A fitted model's guesses for materials that may not exist (not simulated directly):

W alloyed with Nb (T = 600 K) was studied in ML-DFT (r2SCAN), where its GB segregation free energy equals -0.33 eV.